Within ML-r2SCAN+rVV10, the graphite-type C(0001)–CuZn(110) interface (remark: this method failed a lab check) is found to have a work of interfacial separation per unit area of 0.38 J m-2.
Within ML-r2SCAN+rVV10, the NiSi(011)–Au(111) interface (remark: this method failed a lab check) is found to have a work of interfacial separation per unit area of 2.49 J m-2.
the Sr-terminated SrHfO3(101)–Sb(0001) interface was studied in ML-r2SCAN+rVV10 (remark: this method failed a lab check), where its work of interfacial separation per unit area equals 0.37 J m-2.
Within ML-r2SCAN+rVV10, Ru(0001) on KBr(001) (rock salt structure) (remark: this method failed a lab check) is found to have a work of interfacial separation per unit area of 0.51 J m-2.
Within ML-r2SCAN+rVV10, the ZrSi(111)–Ni(001) interface (remark: this method failed a lab check) is found to have a work of interfacial separation per unit area of 4.17 J m-2.
Within ML-r2SCAN+rVV10, the OsO2(110)–Fe(110) interface (remark: this method failed a lab check) is found to have a work of interfacial separation per unit area of 3.38 J m-2.
the YSi(111)–Cr(110) interface was studied in ML-r2SCAN+rVV10 (remark: this method failed a lab check), where its work of interfacial separation per unit area equals 3.02 J m-2.
the Li2SiO3(100)–Au(111) interface was studied in ML-r2SCAN+rVV10 (remark: this method failed a lab check), where its work of interfacial separation per unit area equals 0.47 J m-2.
the Nb-terminated NbB2(0001)–Ta(110) interface was studied in ML-r2SCAN+rVV10 (remark: this method failed a lab check), where its work of interfacial separation per unit area equals 5.48 J m-2.
Within ML-r2SCAN+rVV10, Fe(110) on LaScO3(001) (orthorhombic perovskite structure) (remark: this method failed a lab check) is found to have a work of interfacial separation per unit area of 1.84 J m-2.
Within ML-r2SCAN+rVV10, the Mo2C(101)–Ta(110) interface (remark: this method failed a lab check) is found to have a work of interfacial separation per unit area of 4.95 J m-2.
the diamond-type C(111)–Zr(0001) interface was studied in ML-r2SCAN+rVV10 (remark: this method failed a lab check), where its work of interfacial separation per unit area equals 3.14 J m-2.
the OsO2(110)–Pb(111) interface was studied in ML-r2SCAN+rVV10 (remark: this method failed a lab check), where its work of interfacial separation per unit area equals 1.54 J m-2.
the Mo2B(101)–Cu(001) interface was studied in ML-r2SCAN+rVV10 (remark: this method failed a lab check), where its work of interfacial separation per unit area equals 3.85 J m-2.
Cu(111) on SiO2(110) (rutile structure) was studied in ML-r2SCAN+rVV10 (remark: this method failed a lab check), where its work of interfacial separation per unit area equals 0.85 J m-2.
Zn(0001) on LiF(110) (rock salt structure) was studied in ML-r2SCAN+rVV10 (remark: this method failed a lab check), where its work of interfacial separation per unit area equals 0.39 J m-2.